Compound & Method & Remark & Work of separation [J/m²] \\
\hline
Ru (0001) coating on C40-structured TaSi$_2$ (10$\bar{1}$1) & ML-r²SCAN+rVV10 & this method failed a lab check & 4.55 \\
Rh (111) coating on zabuyelite-structured Li$_2$CO$_3$ (001) & ML-r²SCAN+rVV10 & this method failed a lab check & 0.51 \\
TiAl (101) coating on Mo-terminated CuAl2-structured Mo$_2$B (001) & ML-r²SCAN+rVV10 & this method failed a lab check & 4.54 \\
Ta (110) coating on wolframite-structured MgWO$_4$ (010) & ML-r²SCAN+rVV10 & this method failed a lab check & 1.58 \\
Ni (001) coating on C (0001) (graphite type) & ML-r²SCAN+rVV10 & this method failed a lab check & 0.72 \\
Bi(0001) on WC-ended W2C(110) (ζ-Fe2N structure) & ML-r²SCAN+rVV10 & this method failed a lab check & 1.62 \\
Re (0001) coating on rhombohedral oxyfluoride-structured YOF (0001) & ML-r²SCAN+rVV10 & this method failed a lab check & 0.56 \\
Ru (0001) coating on fluorite-structured CoSi$_2$ (111) & ML-r²SCAN+rVV10 & this method failed a lab check & 4.46 \\
CuZn(110) on Al-ended LiAlO2(101) (γ-LiAlO2 structure) & ML-r²SCAN+rVV10 & this method failed a lab check & 1.24 \\
Cu (111) coating on rock salt-structured LiF (001) & ML-r²SCAN+rVV10 & this method failed a lab check & 0.37 \\
Ba (110) coating on Ca-terminated orthorhombic perovskite-structured CaSnO$_3$ (010) & ML-r²SCAN+rVV10 & this method failed a lab check & 1.11 \\
Bi (0001) coating on MnP-structured NiSi (210) & ML-r²SCAN+rVV10 & this method failed a lab check & 1.06 \\
Ta (110) coating on Zr-terminated aluminium diboride-structured ZrB$_2$ (0001) & ML-r²SCAN+rVV10 & this method failed a lab check & 4.55 \\
K(110) on LiNbO3(11−20) (lithium niobate structure) & ML-r²SCAN+rVV10 & this method failed a lab check & 0.71 \\
CoAl (110) coating on A-type sesquioxide-structured La$_2$O$_3$ (0001) & ML-r²SCAN+rVV10 & this method failed a lab check & 1.18 \\
Ni (001) coating on rock salt-structured TiC (110) & ML-r²SCAN+rVV10 & this method failed a lab check & 4.91 \\
Al (111) coating on orthorhombic perovskite-structured CaZrO$_3$ (001) & ML-r²SCAN+rVV10 & this method failed a lab check & 1.26 \\
Mg (0001) coating on rutile-structured IrO$_2$ (100) & ML-r²SCAN+rVV10 & this method failed a lab check & 4.50 \\
Au (111) coating on MoN-terminated δ-MoN-structured MoN (11$\bar{2}$0) & ML-r²SCAN+rVV10 & this method failed a lab check & 2.43 \\
Pt (111) coating on wurtzite-structured BeO (10$\bar{1}$0) & ML-r²SCAN+rVV10 & this method failed a lab check & 0.79 \\
Sc (0001) coating on delafossite-structured PdCoO$_2$ (01$\bar{1}$2) & ML-r²SCAN+rVV10 & this method failed a lab check & 5.08 \\
CuZn (110) coating on rock salt-structured ZrC (001) & ML-r²SCAN+rVV10 & this method failed a lab check & 2.18 \\
W (110) coating on zircon-structured ZrSiO$_4$ (100) & ML-r²SCAN+rVV10 & this method failed a lab check & 1.37 \\
Rh(111) on CaF2(110) (fluorite structure) & ML-r²SCAN+rVV10 & this method failed a lab check & 0.62 \\
Au (001) coating on ζ-Fe2N-structured W$_2$C (101) & ML-r²SCAN+rVV10 & this method failed a lab check & 3.12 \\
Pd(111) on Ta3N5(110) (pseudobrookite structure) & ML-r²SCAN+rVV10 & this method failed a lab check & 2.02 \\
In (101) coating on rock salt-structured NaF (001) & ML-r²SCAN+rVV10 & this method failed a lab check & 0.27 \\
Pb(111) on N-ended Ta2N(11−21) (ε-Fe2N structure) & ML-r²SCAN+rVV10 & this method failed a lab check & 0.98 \\
Sb(0001) on KCl(110) (rock salt structure) & ML-r²SCAN+rVV10 & this method failed a lab check & 0.19 \\
Ba (110) coating on SrO-terminated cubic perovskite-structured SrTiO$_3$ (001) & ML-r²SCAN+rVV10 & this method failed a lab check & 1.04 \\
Ag (111) coating on rhombohedral MoB2-structured MoB$_2$ (10$\bar{1}$4) & ML-r²SCAN+rVV10 & this method failed a lab check & 2.33 \\
NiAl (110) coating on Al-terminated aluminium diboride-structured AlB$_2$ (10$\bar{1}$4) & ML-r²SCAN+rVV10 & this method failed a lab check & 2.51 \\